Machine-learning estimates, not calculations

Crystal & Space group & Case & Method & Result \\
\hline
ZnO & - & Zn_i-N_i & ML-HSE06 & E_bind ((N_i-Zn_i) (q = +1) from N_i (q = -1) + Zn_i (q = +2), isolated defects minus complex) 2.08 eV \\
baddeleyite-type HfO2 & - & Te_O-Mn_Hf & ML-estimated HSE06 & E_bind ((Mn_Hf-Te_O) (q = +3) from Mn_Hf (q = +1) + Te_O (q = +2), isolated defects minus complex) 2.48 eV \\
BN & F-43m, No. 216 & Mn_i-Sn_B & ML-predicted HSE06 & E_bind ((Sn_B-Mn_i) (q = 0) from Sn_B (q = 0) + Mn_i (q = 0), isolated defects minus complex) 1.87 eV \\
cubic Sc2O3 & Ia-3, No. 206 & Zr_Sc-Lu_Sc & estimated HSE06 & E_bind ((Lu_Sc-Zr_Sc) (q = -1) from Lu_Sc (q = 0) + Zr_Sc (q = -1), isolated defects minus complex) 0.14 eV \\
InGaZnO4 & P2/m, No. 10 & S_O-Ag_Zn, compositionally ordered alloy & ML-estimated HSE06 & E_bind ((Ag_Zn-S_O) (q = -1) from Ag_Zn (q = -1) + S_O (q = 0), isolated defects minus complex) 0.28 eV \\
alpha-quartz SiO2 & P3221 & B on Si's site next to P on O's site & ML-HSE06 & E_bind ((B_Si-P_O) (q = -1) from B_Si (q = -1) + P_O (q = 0), isolated defects minus complex) 0.9 eV \\
Si2N2O & Cmc21, No. 36 & Cr_i-Zn_Si & surrogate HSE06 & E_bind (neutral defects, isolated defects minus complex) 5.54 eV \\
GaN & - & K_i-Si_Ga & estimated HSE06 & E_bind (Fermi energy at mid-gap, isolated defects minus complex) -0.46 eV \\
InP & - & Mn_i-La_In & ML-predicted HSE06 & E_bind ((La_In-Mn_i) (q = +2) from La_In (q = 0) + Mn_i (q = +2), isolated defects minus complex) 0.2 eV \\
GaP & - & Mo_Ga-In_Ga & surrogate HSE06 & E_bind (Fermi energy at the conduction band edge, isolated defects minus complex) 0.06 eV \\
Si & - & Cl_i-Ni_Si & ML-HSE06 & E_bind ((Ni_Si-Cl_i) (q = 0) from Ni_Si (q = -1) + Cl_i (q = +1), isolated defects minus complex) 1.31 eV \\
beta-Ga2O3 & C2/m & F on O's site next to interstitial Ga & estimated HSE06 & E_bind ((F_O-Ga_i) (q = +2) from F_O (q = +1) + Ga_i (q = +1), isolated defects minus complex) -0.11 eV \\